Estimates from a network trained on simulations for materials that may not exist:

1. La (space group P63/mmc), dilute O solute: ML-r2SCAN enthalpy of solution from the pure element -3.96 eV
2. In(101) on ThO2(111) (fluorite structure): ML-r2SCAN+rVV10 with HSE06 band edges n-type Schottky barrier 2.20 eV
3. Rb6Cu3Ni5SnO15 (space group C2/m): ML-r2SCAN+U ΔEf -1.26 eV per atom
4. monoclinic Sb₅Se (space group Cm): ML-r2SCAN ΔEf 0.01 eV per atom
5. Ga₃Ba/amorphous hafnium oxide interface, with 2 O/nm² at the interface: ML-r2SCAN (remark: a learned potential made the glass) W_sep (unrelaxed) 2.08 J/m²
6. RaMn2O(CrO4)2 (space group C2): ML-r2SCAN+U (remark: without LO-TO splitting) highest optical phonon frequency at Γ 912 1/cm
7. ZnSeS glass (atomic ratio Zn:Se:S = 13:14:73): ML-r2SCAN+rVV10 (remark: a learned potential made the glass) E-modulus 14.4 GPa
8. Y–B–O–N glass (30.6 at.% Y, 14.4 at.% B, 29.7 at.% O and 25.3 at.% N): ML-r2SCAN (remark: a learned potential made the glass) total dielectric constant (electronic + ionic) 17.2
9. ZnSiAsSN3 (space group P21/m): ML-r2SCAN shear elastic modulus 49.1 GPa
10. triclinic Ge₉InBi₂ (space group P1̄): ML-HSE06 predicted E_gap 0.00 eV
11. tetragonal MgF₂ (magnesium fluoride) (space group P4₂/mnm), Vac_{F}: ML-DD-RSH-CAM (remark: further charges may be stable) (0/−) level relative to the valence band maximum 9.34 eV
12. 1L-GaSe contacted by tantalum carbide (100): ML-r2SCAN+rVV10 Wad (unrelaxed) 0.61 J/m²
13. TiC on Si(001): ML-r2SCAN with HSE06 band edges (remark: this method failed a lab check) n-type Schottky barrier 0.31 eV
14. triclinic C₂H₆N₈O₃ (space group P1̄), Vac_{C}⁰, C-rich conditions: ML-r2SCAN defect formation energy 0.73 eV
15. rhombohedral Sr₂In₂S₅ (space group R3m), evaluated at temperature T = 300 K: ML-r2SCAN+rVV10 κL (isotopically pure) 2.77 W/m-K
16. hexagonal Am(SiO₃)F (space group P6̄2m): ML-r2SCAN hole effective mass 16.5 mₑ
17. amorphous Se89Sr11 oxynitride with 22% N: an ML model of a learned potential mass density ρm 3.87 g/cc
18. SbPt/amorphous hafnium oxide interface: ML-r2SCAN (remark: a learned potential made the glass; this method failed a lab check) effective work function 4.74 eV
19. amorphous Hf0.9Ti0.1O2 on GaN: ML-r2SCAN with hybrid band edges (remark: a learned potential made the glass; this method failed a lab check) electron barrier height 1.55 eV
20. AuSbO3 (space group C2/m): ML-HSE06 predicted E_gap 0.58 eV
21. rhombohedral HfHTeCl (space group R3m): ML-r2SCAN+rVV10 hole effective mass 0.70 mₑ
22. cubic Rb₂FrYF₆ (space group Fm3̄m): ML-HSE06 electronic contribution to the dielectric constant 2.01
23. (001) orthorhombic BaScZn₄ surface (space group Pmmn): ML-r2SCAN work function 1.96 eV
24. (100) cubic CuZn surface (space group Pm3̄m): ML-r2SCAN+rVV10 E_surf 1.86 J/m²
25. (010) orthorhombic Rb₂Se₃ surface (space group Cmc2₁), from the bulk band edges: ML-HSE06 E_vac − E_VBM 4.19 eV
26. (010) monoclinic Ge₂P₂S₆ surface (space group P2₁/c): ML-r2SCAN+rVV10 E_surf 0.21 J/m²
27. monoclinic BaTeSe₂ (space group Pm): ML-HSE06 predicted E_gap 1.03 eV
28. orthorhombic Cs₂PdTe₂ (space group Pbam): ML-r2SCAN+rVV10 average electron effective mass 0.77 mₑ
29. rhombohedral CuInSn₃S₈ (space group R3m): ML-r2SCAN+rVV10 average electron effective mass 0.254 mₑ
30. Si₂₀.₈Y₇.₉Sc₇.₂O₆₄.₂ glass: ML-r2SCAN (remark: a learned potential made the glass) ΔEf -3.25 eV per atom
31. (131) monoclinic Zn₅Ru surface (space group C2/m): ML-r2SCAN E_surf 1.12 J/m²
32. orthorhombic BaYAu₂ (space group Cmmm): ML-r2SCAN ΔEf -0.81 eV per atom